README: all listed values are machine-learned estimates of what the stated method would give and should not be cited as calculations or measurements. Some random noise has been added.

With the ML-estimated r2SCAN functional, the solute segregation energy (energy with the dopant at its preferred interface site less that with it in the semiconductor) for the B_i defect at the interface of Ge(001) with an overlayer of amorphous La2O3 (remark: an idealized interface; a learned potential made the glass) works out to -2.87 eV.
The entry for a vacancy with two Sn on neighbouring lattice sites in Ge (Fd-3m) after capturing the Cu interstitial records the ML-estimated HSE06 interstitial binding energy (relative to the existing neutral cluster and a distant neutral interstitial, positive if bound) as 2.5 eV.
The ML-estimated HSE06 result for the association energy (energy released on pairing, with all species neutral) of a complex of a vacancy on the As sublattice and B on the Ga sublattice at nearest-neighbour separation in GaAs is 0.18 eV.
Question: For one In atom in place of a host Si atom at the plane of contact between Sc5Si3 (Mn5Si3 type) and SiGe(001) (remark: an idealized interface), what is the interface segregation energy (lowest-energy interface site minus semiconductor bulk site) in ML-estimated r2SCAN? Answer: -1.3 eV.
For O at an interstitial site sitting between the Al film and the Si(111) surface (remark: an idealized interface), we find the ML-estimated r2SCAN interface segregation energy to be -1.2 eV.
With the ML-estimated HSE06 functional, the defect binding energy (pair and separate parts all uncharged, positive means bound) for As on the Si sublattice paired with an extra vanadium atom between lattice sites at nearest-neighbour distance in HfSiO4 works out to 1.5 eV.
With ML-estimated HSE06, the binding energy (drop in energy from two distant neutral defects to one neutral pair) for the O monovacancy paired with interstitial Nb at nearest-neighbour distance in rutile GeO2 is 2.93 eV.
The ML-estimated r2SCAN value of the segregation energy (dopant energy at the best interface site minus that inside the semiconductor) for substitutional Mg on the Si site where Ag meets SiGe(001) (remark: an idealized interface) is -1.5 eV.
